These calculated values have been blurred a little, so none is exact.

What does approximate PBE0 give for the acceptor ionization energy (0/−) of a strontium–strontium defect pair (Sr_Hf–Sr_Hf) in polar orthorhombic HfO2 (Pca21)? 1.19 eV.
Next is Sb in place of Ge or Si at the interface of Si0.5Ge0.5 on Si(111) (1.95×10¹⁴ per cm²) (remark: the alloy is an ordered stand-in), where approximate r²SCAN puts the ΔE (substituting for Si in Si atomic layer 2, relative to the main interface site) at -0.01 eV.
If you need the trap level E_t − E_v (2+/0) for a nitrogen–tantalum defect pair (N_i–Ta_Hf) in monoclinic HfO2 (P21/c) (remark: Ta_Hf–N_i can rearrange into a lower defect), approximate r²SCAN gives 1.39 eV.
The approximate r²SCAN prediction for the interfacial segregation energy relative to bulk Al0.5Ga0.5As of Al0.5Ga0.5As on (001) GaAs with S substitution for As at the interface (incorporated dose: 0.78x10^14 at/cm2) is -0.01 eV.
Approximate r²SCAN predicts the barrier to migration along the (0 0 1) plane for helium diffusing interstitially in 4H-SiC (P63mc, net charge 0) to be 1.96 eV.
What does approximate PBE0 give for the acceptor ionization energy (0/−) of a silicon–chlorine defect pair (Si_Al–Cl_O) in α-Al2O3? about 7.67 eV.
Modelling MnTe (0001) on an InAs (111)A substrate with approximate r²SCAN+rVV10 with HSE06 band edges, one finds that the VBM of MnTe relative to InAs is 1.08 eV.
In the case of a lithium–indium defect pair (Li_i–In_Ga) in monoclinic Ga2O3, the complex binding energy ((In_Ga–Li_i)[+] from In_Ga[0] + Li_i[+], energy released on pairing) from approximate PBE0 is 0.10 eV.
Estimated interfacial segregation energy relative to bulk In0.25Ga0.75As for Zn incorporated on Ga or In sites at the In0.25Ga0.75As/GaAs(001) heterojunction interface (incorporated dose: 1.56x10^14 at/cm2) (approximate HSE06): about 0.0 eV.
For a system consisting of H in an interfacial interstitial site of the Si0.5Ge0.5/Si(001) heterostructure (incorporated dose: 1.69x10^14 at/cm2) (remark: the alloy is an ordered stand-in), the approximate r²SCAN ΔE_seg (bulk Si → interface) is -0.02 eV.
Note on substitutional Sb on Si site 3 of plane 3, with 4 Si nearest neighbors, in sample 4 of an amorphous Ni0.50Si0.50 contact to Si: electron barrier height shift with approximate r²SCAN (VASP, unrelaxed) is -0.75 eV.
The approximate r²SCAN+rVV10 with HSE06 band edges result for the VBM of HfNI relative to MoSi2N4 of MoSi2N4 on HfNI (remark: this method failed a lab check: barrier for holes) is 0.9 eV.
At the approximate HSE06 (VASP, unrelaxed) level, the electron barrier height shift for the As-for-Ge substitution at plane 4, site 3 (1 Ge + 3 Si coordination) in a-Ti0.50(Si,Ge)0.50-on-Si0.5Ge0.5 contact sample 6 is -0.9 eV.
